A fitted model's guesses (not simulated directly).

HfTiV2Ge2 (I4mm) was studied in ML-r²SCAN, where its ΔEf with SOC equals -0.6 eV/atom.